Output of a DFT surrogate for materials that may not exist

La₂ZnZrO₆ (R-3) was studied in ML-r²SCAN, where its m_e* (DOS) equals 7 m₀.
Sn₃H₃KBr₁₀O₂ (P-1) was studied in ML-r2SCAN+rVV10, where its m_e* (DOS) equals 1.9 m₀.
Within ML-r2SCAN+rVV10, O₈H₈N₂Cl₂ (C2/m) is found to have a m_e* (DOS) of 7 m₀.
Hg₂CuPt₂O₆ (C2/m) was studied in ML-r²SCAN, where its m_e* (DOS) equals 2.3 m₀.
Within ML-r²SCAN, Tl₂Ra₄O₆(ZrO₃) (Cm) is found to have a m_e* (DOS) of 0.5 m₀.
Ce₃Sc₃Cu₂S₁₀ (Cmcm) was studied in ML-r²SCAN, where its m_e* (DOS) equals 1.5 m₀.
Within ML-r2SCAN+rVV10, GaSiTe₃ (P-31m) is found to have a m_e* (DOS) of 0.5 m₀.
B₄As₁₅P₅ (P1) was studied in ML-r²SCAN, where its m_e* (DOS) equals 1.0 m₀.
Sr₃Sb₂O₆ (P4/ncc) was studied in ML-r²SCAN, where its m_e* (DOS) equals 1.3 m₀.
Within ML-r2SCAN+rVV10, Na₂TaSe₃ (P-1) is found to have a m_e* (DOS) of 3 m₀.
In9Ga7O24 (P1) was studied in ML-r2SCAN+U, where its m_e* (DOS) equals 0.22 m₀.
Within ML-r²SCAN, Rh₂CrCe₃O₁₂ (C2/m) is found to have a m_e* (DOS) of 8 m₀.
BaGe₈As₆ (R-3) was studied in ML-r2SCAN+rVV10, where its m_e* (DOS) equals 0.9 m₀.
C₁₁H₁₃Br₂O₃Ni (P-1) was studied in ML-r2SCAN+rVV10, where its m_e* (DOS) equals 12 m₀.
potassium hexachlorotechnetate (K₂TcCl₆) (Fm-3m) was studied in ML-r2SCAN+rVV10, where its m_e* (DOS) equals 3 m₀.
Within ML-r²SCAN, Li₈TiS₆ (Pna2₁) is found to have a m_e* (DOS) of 9 m₀.
Within ML-r²SCAN, AgCu₄(AsO₄)₃ (C2/c) is found to have a m_e* (DOS) of 10 m₀.
Ga₄SnS₇ (Pmn2₁) was studied in ML-r2SCAN+rVV10, where its m_e* (DOS) equals 1.6 m₀.
K₃Ra₂PaO₆ (C2/m) was studied in ML-r²SCAN, where its m_e* (DOS) equals 4 m₀.
CaMoSiO5 (C2/c) was studied in ML-r2SCAN+U, where its m_e* (DOS) equals 4 m₀.
AgZn2F6 (P42/mnm) was studied in ML-r²SCAN, where its m_e* (DOS) equals 15 m₀.
lithium selenide (Li₂Se) (Fm-3m) was studied in ML-r2SCAN+rVV10, where its m_e* (DOS) equals 0.9 m₀.
Within ML-r2SCAN+rVV10, Ca₃SnF₈ (R-3m) is found to have a m_e* (DOS) of 1.7 m₀.
BaSe2 (Immm) was studied in ML-r2SCAN+rVV10, where its m_e* (DOS) equals 1.3 m₀.